Estimated by a model fitted to DFT

P63/mmc Ru(0001) on Pnma LaInO3(110) / ML-predicted r2SCAN+rVV10 (remark: this method failed a lab check: work of separation) / interface separation energy: 1.69 J/m2
cubic gadolinium antimonide (100) grown on hexagonal Ru$_2$B$_3$(10$\bar{1}$2) / ML-predicted r2SCAN+rVV10 / interface separation energy: 2.79 J/m2
cubic molybdenum(110) grown on cubic copper(I) iodide (100) / ML-predicted r2SCAN+rVV10 (remark: this method failed a lab check: work of separation) / interface separation energy: 1.9 J/m2
orthorhombic Pd$_3$Te$_2$(010) grown on tetragonal titanium diantimonide (112) / ML-predicted r2SCAN+rVV10 / interface separation energy: 1.68 J/m2
cubic thorium(110) grown on monoclinic gadolinium niobate (010) / ML-predicted r2SCAN+rVV10 (remark: this method failed a lab check: work of separation) / interface separation energy: 1.54 J/m2
tetragonal Ta$_4$N$_5$(001) grown on tetragonal indium bismuthide (001) / ML-predicted r2SCAN+rVV10 / interface separation energy: 0.99 J/m2
cubic HoRh(100) grown on rhombohedral germanium telluride (11$\bar{2}$0) / ML-predicted r2SCAN+rVV10 (remark: this method failed a lab check: work of separation) / interface separation energy: 2.85 J/m2
tetragonal platinum manganese (101) grown on monoclinic Nb$_6$C$_5$(11$\bar{1}$) / ML-predicted r2SCAN+rVV10 / interface separation energy: 3.04 J/m2
cubic copper(111) grown on tetragonal gold(I) iodide (001) / ML-predicted r2SCAN+rVV10 (remark: this method failed a lab check: work of separation) / interface separation energy: 0.6 J/m2
P6/mmm BaAg5(11-21) on Fd-3m LaNi2(100) / ML-predicted r2SCAN+rVV10 / interface separation energy: 2.29 J/m2
cubic vanadium(100) grown on orthorhombic sodium magnesium fluoride (001) / ML-predicted r2SCAN+rVV10 (remark: this method failed a lab check: work of separation) / interface separation energy: 1.04 J/m2
P-6m2 NbN(10-11) on Pm-3m YMg(100) / ML-predicted r2SCAN+rVV10 / interface separation energy: 3.21 J/m2
tetragonal CoPt(101) grown on orthorhombic Pd$_3$Te$_2$(010) / ML-predicted r2SCAN+rVV10 / interface separation energy: 2.22 J/m2
Pnma Ni2Si(001) on P63/mmc Mg(10-11) / ML-predicted r2SCAN+rVV10 / interface separation energy: 3.14 J/m2
CuAu(101)/nickel monosilicide (210) (MnP structure) interface / ML-predicted r2SCAN+rVV10 (remark: this method has passed no lab check, and failed one on pairs that react) / work of interfacial separation per unit area: 2.61 J/m2
molybdenum(110)/magnesium titanate (0001) (ilmenite structure) interface / ML-predicted r2SCAN+rVV10 (remark: this method failed a lab check: a work of adhesion's change between two substrates) / work of interfacial separation per unit area: 1.42 J/m2
hexagonal scandium oxysulfide (0001) grown on cubic indium arsenide (100) / ML-predicted r2SCAN+rVV10 / interface separation energy: 0.49 J/m2
tetragonal germanium dioxide (110) grown on tetragonal copper aluminum ditelluride (001) / ML-predicted r2SCAN+rVV10 / interface separation energy: 1.4 J/m2
orthorhombic scandium digermanide (021) grown on cubic silver bromide (110) / ML-predicted r2SCAN+rVV10 (remark: this method failed a lab check: work of separation) / interface separation energy: 1.04 J/m2
Fm-3m Pd(110) on P212121 Ag2GeO3(010) / ML-predicted r2SCAN+rVV10 (remark: this method failed a lab check: work of separation) / interface separation energy: 1.99 J/m2
tetragonal dimolybdenum nitride (100) grown on tetragonal CuPN$_2$(100) / ML-predicted r2SCAN+rVV10 (remark: this method failed a lab check: work of separation) / interface separation energy: 3.09 J/m2
monoclinic Cu$_6$Sn$_5$(110) grown on cubic aluminum arsenide (100) / ML-predicted r2SCAN+rVV10 (remark: this method failed a lab check: work of separation) / interface separation energy: 1.56 J/m2
hexagonal titanium(10$\bar{1}$0) grown on monoclinic tantalum diarsenide (20$\bar{1}$) / ML-predicted r2SCAN+rVV10 / interface separation energy: 3.8 J/m2
Fm-3m Rb2PtCl6(111) on Fd-3m Ge(111) / ML-predicted r2SCAN+rVV10 / interface separation energy: 0.56 J/m2
I4/mmm Ba2ZnN2(001) on Fm-3m Ba2MgWO6(100) / ML-predicted r2SCAN+rVV10 / interface separation energy: 2.96 J/m2
I4/mcm Cr5B3(101) on C2/m CoGe(110) / ML-predicted r2SCAN+rVV10 / interface separation energy: 4.51 J/m2
cubic cobalt(100) grown on tetragonal V$_8$N(100) / ML-predicted r2SCAN+rVV10 / interface separation energy: 5.99 J/m2
Pnma PdSi(111) on P63/mmc MoTe2(0001) / ML-predicted r2SCAN+rVV10 (remark: this method failed a lab check: work of separation) / interface separation energy: 0.86 J/m2
cubic TiW(111) [bcc (111)] grown on tetragonal indium(110) / ML-predicted r2SCAN+rVV10 / interface separation energy: 2.89 J/m2
cubic nickel(111) grown on rhombohedral KSmS$_2$(10$\bar{1}$4) / ML-predicted r2SCAN+rVV10 (remark: this method failed a lab check: work of separation) / interface separation energy: 1.45 J/m2
orthorhombic Nb$_2$B$_3$(010) grown on orthorhombic SrCaSi(100) / ML-predicted r2SCAN+rVV10 (remark: this method failed a lab check: work of separation) / interface separation energy: 1.46 J/m2
silica(101) [P4$_1$2$_1$2] grown on trigonal MgBe$_2$N$_2$(0001) / ML-predicted r2SCAN+rVV10 / interface separation energy: 1.8 J/m2